Pr2CoTiO6 [P21/c] was studied in ML-r2SCAN+U+rVV10, where its K0 equals 178 GPa.
Within ML-r²SCAN, Dy2MnSn2 [C2/m] is found to have a K0 of 71 GPa.